Calculated results with some random noise added

Crystal  Symmetry  Case  Method  Remark  Result
SiC  P63mc  Pd migration by the interstitial mechanism, 4H, charge 0  approximate r2SCAN  -  hopping barrier for long-range diffusion (within the (0 0 1) plane) 0.48 eV
quartz-type GeO2  -  O-site Cl with an adjacent O vacancy in the +3 charge state  approximate HSE06  The guest and the vacancy have formal charges of one sign, so they may repel, and be kept together only by the definition  kinetic barrier to long-range diffusion (along [0 0 1]) 2.76 eV
zinc-blende ZnTe  -  Hf(i), q = +2  approximate HSE06  -  migration barrier (in all three dimensions) 0.57 eV
wurtzite ZnO  -  Pd on interstitial sites in the 0 charge state  approximate r2SCAN  -  diffusion barrier (in all three dimensions) 0.97 eV